Approximate values: calculated results with some random noise added.

This section concerns C on Al's site next to Hf on Al's site in α-Al2O3 (R-3c) (remark: C_Al–Hf_Al(-4) can rearrange into a lower defect; C_Al–Hf_Al(-4) has rearranged away from the named sites; the host may rearrange around C_Al–Hf_Al(-4); C_Al–Hf_Al(-4) may not be converged; the host may rearrange around C_Al(-3); some electrons of Hf_Al(-2) may be the host's own), whose pairing energy (positive if bound) for EF at the CBM in approximate HSE06 is 3.57 eV.
Our approximate HSE06 estimate of the pairing energy (positive if bound) for EF at the CBM for the vacancy–F complex (V_{O}–F_{O}) in baddeleyite (O2Zr) is 0.1 eV.
The approximate HSE06 data give the pairing energy (positive if bound) for (Al_{Hf}–Ta_{Hf})⁻ from Al_{Hf}⁻ + Ta_{Hf}⁰ for the Ta–Al complex (Ta_{Hf}–Al_{Hf}) in HfO2 (Pca21, orthorhombic) as about 0.1 eV.
The value we adopt for the approximate HSE06 pairing energy (positive if bound) for (Cl_{O}–Nb_{Zr})⁰ from Cl_{O}⁺ + Nb_{Zr}⁻ of the Nb–Cl complex (Nb_{Zr}–Cl_{O}) in monoclinic O2Zr is about 0.8 eV.
For the pairing energy (positive if bound) for (V_{Ge}–V_{O})⁻ from V_{Ge}³⁻ + V_{O}²⁺ for an oxygen–germanium divacancy (V_{O}–V_{Ge}) in rutile GeO2 (P42/mnm, tetragonal) (remark: v_Ge–v_O can rearrange into a lower defect; v_Ge can rearrange into a lower defect), the approximate HSE06 value is about 4.4 eV.
Using approximate HSE06, we find that the pairing energy (positive if bound) for EF at the VBM for the F–Cl complex (F_{i}–Cl_{C}) in 4H-CSi is about 0.2 eV.
If approximate PBE0 is used for the Ta–N complex (Ta_{Zr}–N_{O}) in monoclinic O2Zr (P21/c, monoclinic), the resulting pairing energy (positive if bound) for (N_{O}–Ta_{Zr})⁵⁺ from N_{O}⁴⁺ + Ta_{Zr}⁺ is -0.67 eV.
What does approximate HSE06 give for the pairing energy (positive if bound) for (Si_{C}–C_{i})⁺ from Si_{C}⁰ + C_{i}⁺ of the C–Si complex (C_{i}–Si_{C}) in C (Fd-3m, cubic)? about 1.0 eV.
Note that the approximate HSE06 pairing energy (positive if bound) for (F_{O}–F_{i})⁺ from F_{O}⁺ + F_{i}⁰ for the F–F complex (F_{i}–F_{O}) in c-In2O3 (remark: F_i can rearrange into a lower defect) is about 0.39 eV.
For the C–Be complex (C_{As}–Be_{Al}) in AlAs, the approximate HSE06 pairing energy (positive if bound) for (Be_{Al}–C_{As})⁻ from Be_{Al}⁻ + C_{As}⁻ + h⁺ is -0.19 eV.
Method: approximate HSE06; property: pairing energy (positive if bound) for (As_{Si}–As_{Si})²⁺ from As_{Si}⁺ + As_{Si}⁺; structure: the As–As complex (As_{Si}–As_{Si}) in alpha-quartz O2Si (P3221, trigonal); value: -0.89 eV.
We consider the Si–Mg complex (Si_{B}–Mg_{B}) in hexagonal BN (remark: the host may rearrange around Mg_B–Si_B(-2)), for which the approximate HSE06 pairing energy (positive if bound) for (Mg_{B}–Si_{B})²⁻ from Mg_{B}⁻ + Si_{B}⁻ is 0.80 eV.
Going by approximate HSE06, the pairing energy (positive if bound) for Fermi level at the host's own trapped hole's level for the Si–Be complex (Si_{Ga}–Be_{Ga}) in β-Ga2O3 (C2/m, monoclinic) should be about 0.05 eV.
